rhombohedral MoS₂(0001)/cubic Ge(110) interface, coincidence cell 2 / ML-r²SCAN+rVV10 with HSE06 band edges / valence band offset (MoS₂ relative to Ge): -0.75 eV
IrV₂O₄S₂ (space group P3m1) / ML-r²SCAN+rVV10 / bare plasma frequency ω_pl: 1.73 eV
BaSr₃Ge₂ (space group Pmc2₁) / ML-r2SCAN / B_0: 28.7 GPa
Ga₂GeOsS₃O (space group Cmm2) / ML-r²SCAN+rVV10 / B_0: 84 GPa